Rough figures, taken from calculations and perturbed at random.

[approximate HSE06] The association energy (Fermi energy at the conduction band edge, positive if bound) for the complex formed by a sodium substitutional on strontium and a scandium substitutional on titanium in tetragonal strontium titanium trioxide (I4/mcm, tetragonal) (remark: sensitive to the host's soft mode; the perfect host can distort, which the reference lacks) is about 0.03 eV.
Density functional theory with approximate HSE06 puts the association energy (Fermi level at the host's own trapped hole's level, positive if bound) for the complex formed by a niobium substitutional on hafnium and an yttrium substitutional on hafnium in monoclinic hafnium(IV) oxide (P2₁/c, monoclinic) (remark: the host may rearrange around Y_Hf(+1)) at 0.22 eV.
Approximate PBE0 | Ca on Y's site next to a vacancy of Y in cubic Y2O3 (Ia-3) | association energy (Ca_Y⁻¹ + V_Y⁻² → (Ca_Y–V_Y)⁻³, positive if bound) | -0.26 eV
Question: For an oxygen divacancy in theta-aluminum(III) oxide (C2/m, monoclinic), what is the association energy (V_O⁰ + V_O⁺² → (V_O–V_O)⁺², positive if bound) in approximate r²SCAN? Answer: 0.3 eV.
Here the association energy (Sn_Si⁰ + Zn_Si⁻² → (Sn_Si–Zn_Si)⁻², positive if bound) for the complex formed by a substitutional tin dopant and a substitutional zinc dopant in elemental silicon-I is given by approximate r²SCAN as about 0.05 eV.
Applied to the complex formed by a carbon substitutional on oxygen and a carbon substitutional on oxygen in β-gallium sesquioxide (remark: C_O–C_O(+6) may not be converged; the host may rearrange around C_O–C_O(+6); the host may rearrange around C_O(+2)), approximate PBE0 gives the association energy (C_O⁺² + C_O⁺⁴ → (C_O–C_O)⁺⁶, positive if bound) as about -1.12 eV.
Modelling the complex formed by a nitrogen substitutional on oxygen and an oxygen vacancy in monoclinic hafnium(IV) oxide (P2₁/c, monoclinic) with approximate r²SCAN, one finds that the association energy (N_O⁺² + V_O⁺² → (N_O–V_O)⁺⁴, positive if bound) is about -0.77 eV.
The approximate HSE06 value of the association energy (Fermi energy at the conduction band edge, positive if bound) for the complex formed by a silver substitutional on zinc and a gallium substitutional on zinc in wurtzite zinc monoxide is about 0.49 eV.
